Approximate values from a learned model (not first-principles results):

Calculations on non-crystalline Si$_{0.71}$Ta$_{0.24}$Y$_{0.05}$O$_{1.576}$N$_{0.346}$ with ML-DFT-r2SCAN (remark: a learned potential made the glass) yield a formation energy of -2.5 eV/atom.
Calculations on non-crystalline As$_{19}$Si$_{31}$Se$_{32}$Te$_{18}$ with ML-r2SCAN+D3 (remark: a learned potential made the glass) yield a formation energy of -0.1 eV/atom.